Lu3N4Y [P63/mmc, No. 194] by ML-DFT-r2SCAN → electron Frohlich coupling 0.95
Ba3Sr7In6Ag8Pd4 [R-3m] by ML-DFT-r2SCAN → reflectance (450 nm) 47.6 %